Estimated by a model fitted to DFT

| Formula | Functional | Remark | Work per unit area to separate the interface into two free surfaces [J/m²] |
|---|---|---|---|
| PtIn2(111) [Fm-3m]/SnSb2Te4(0001) [R-3m] | surrogate r²SCAN+rVV10 | this method failed a lab check: work of separation | 0.63 |
| Nb5Te4(100) [I4/m]/YB6(111) [Pm-3m] | surrogate r²SCAN+rVV10 | - | 0.4 |
| PrCd(100) [Pm-3m]/Bi2TeO5(100) [Aem2] | surrogate r²SCAN+rVV10 | this method failed a lab check: work of separation | 3.56 |
| Ti3AlN(100) [Pm-3m]/AuSn4(010) [Ccce] | surrogate r²SCAN+rVV10 | - | 2.24 |